Rough figures, taken from calculations and perturbed at random

{"formula": "α-Al2O3", "case": "Zn–C defect pair (Zn_Al–C_O)", "xc": "approximate HSE06", "remark": "C_O–Zn_Al(+3) has rearranged away from the named sites; C_O(+4) may not be converged", "E_bind (C_O (q = +4) + Zn_Al (q = -1) → (C_O–Zn_Al) (q = +3), energy released on pairing) [eV]": 3.58}
{"formula": "4H-CSi", "sg": "P6_3mc", "case": "substitutional Mg impurity at the Si site (Mg_Si)", "xc": "approximate HSE06", "trap level Et − Ev (-1/-2) [eV]": 1.26}
{"formula": "c-BN", "case": "H–C defect pair (H_i–C_B)", "xc": "approximate HSE06", "E_bind (neutral pair from neutral constituents, energy released on pairing) [eV]": 4.33}
{"formula": "monoclinic O2Zr", "case": "O–Ge defect pair (O_i–Ge_Zr)", "xc": "approximate HSE06", "E_bind (Fermi level at the conduction band minimum, energy released on pairing) [eV]": -0.43}
{"formula": "zinc-blende GaAs", "sg": "F-43m", "case": "Be on Ga's site next to a vacancy of Ga", "xc": "approximate HSE06", "remark": "Be_Ga–v_Ga(0) can rearrange into a lower defect; the host may rearrange around Be_Ga–v_Ga(0); Be_Ga–v_Ga can rearrange into a lower defect", "trap depth Ec − Et (0/-1) [eV]": 1.23}
{"formula": "diamond cubic Si", "sg": "Fd-3m", "case": "Sb on Si's site next to Te on Si's site", "xc": "approximate HSE06", "trap depth Ec − Et (+3/+2) [eV]": 0.64}
{"formula": "wurtzite AlN", "sg": "P6_3mc", "case": "vacancy–Sc defect pair (v_N–Sc_Al)", "xc": "approximate HSE06", "E_bind (Sc_Al (q = 0) + v_N (q = -1) → (Sc_Al–v_N) (q = -1), energy released on pairing) [eV]": 1.57}
{"formula": "HfO2", "sg": "Pca2_1", "case": "Ta–N defect pair (Ta_Hf–N_O)", "xc": "approximate HSE06", "trap level Et − Ev (+4/+3) [eV]": 1.3}
{"formula": "wurtzite GaN", "case": "In–Be defect pair (In_Ga–Be_Ga)", "xc": "approximate HSE06", "E_bind (Be_Ga (q = -1) + In_Ga (q = 0) → (Be_Ga–In_Ga) (q = -1), energy released on pairing) [eV]": 0.38}
{"formula": "quartz (O2Si)", "sg": "P3_221", "case": "Sn–Ge defect pair (Sn_Si–Ge_Si)", "xc": "approximate HSE06", "remark": "the host may rearrange around Ge_Si–Sn_Si(-2); a lower state of Ge_Si–Sn_Si(-2) may be missing", "trap level Et − Ev (-1/-2) [eV]": 6.08}
{"formula": "2H-Se2W", "case": "Mo–Cl defect pair (Mo_W–Cl_Se)", "xc": "approximate HSE06", "E_bind (Fermi level at the valence band maximum, energy released on pairing) [eV]": -0.22}
{"formula": "rutile O2Sn", "case": "vacancy–Zn defect pair (v_O–Zn_Sn)", "xc": "approximate HSE06", "E_bind (Zn_Sn (q = 0) + v_O (q = +2) → (Zn_Sn–v_O) (q = +2), energy released on pairing) [eV]": 1.29}